P63/mmc Cr2AlC(0001) on P63/mmc WS2(0001)
functional: ML-r2SCAN+rVV10 with HSE06 band edges
remark: this method failed a lab check
electron barrier: 0.7 eV

DySe6Si2 [P4/mmm], (112) surface
functional: ML-r2SCAN
work function: 5.4 eV

1L WSSe (S side down) supported on TaC (100)
functional: ML-r2SCAN+rVV10 with HSE06 band edges
remark: this method failed a lab check
electron barrier: 0.2 eV

Rb2Cu2AsH5 [P-4]
functional: ML-r2SCAN
mean electron effective mass: 0.5 m_e